Predictions of a model fitted to DFT for known or invented materials.

We ran ML-r2SCAN with HSE06 band edges on scandium-site magnesium in ScPO4 [Cmcm, no. 63] (remark: further charges may be stable) and found that its (0/−1) CTL above the VBM is 1.39 eV.

We ran ML-DFT-r2SCAN on oxygen-site nitrogen in ZnO [P63mc, no. 186] (remark: further charges may be stable) and found that its (0/−1) CTL above the VBM is 1.49 eV.